Surrogate-model predictions

crystal, method, remark, interfacial work of separation [J m⁻²]
tetragonal Cu₂HgSiTe₄(110) covered by hexagonal WN(101̄0), estimated r2SCAN+rVV10, this method failed a lab check: work of separation, 0.7
orthorhombic AlGaN₂(010) [wurtzite (10-10)] covered by cubic CoSi(100), estimated r2SCAN+rVV10, this method failed a lab check: work of separation, 2.1
Be(0001) in contact with Ca-terminated CaTiO₃(010), estimated r2SCAN+rVV10, this method failed a lab check: a work of adhesion's change between two substrates, 1.1
Sr(111) in contact with diamond-structured C(001), estimated r2SCAN+rVV10, this method failed its lab check, 2
cubic ZnS(100) covered by tetragonal W₂B(001), estimated r2SCAN+rVV10, this method failed a lab check: work of separation, 3
rhombohedral SrZrN₂(101̄4) covered by hexagonal Ti₃Se₄(101̄0), estimated r2SCAN+rVV10, this method failed a lab check: work of separation, 1.6
Ca(111) in contact with BaF₂(110), estimated r2SCAN+rVV10, this method failed a lab check: a work of adhesion's change between two substrates, 0.6
tetragonal Bi₂O₂Se(112) covered by hexagonal CuS(0001), estimated r2SCAN+rVV10, this method failed a lab check: work of separation, 0.8
hexagonal ZrB₂(0001) covered by cubic LaSb(100), estimated r2SCAN+rVV10, -, 2.3
Be(0001) in contact with Y-terminated YB₂(0001), estimated r2SCAN+rVV10, "this method has passed no lab check, and failed one on pairs that react", 2.8
P42/mnm MoO2(101) on P-6m2 MoC(11-20), estimated r2SCAN+rVV10, -, 3.7
tetragonal SrS₂(100) covered by cubic Ir(100), estimated r2SCAN+rVV10, this method failed a lab check: work of separation, 2.3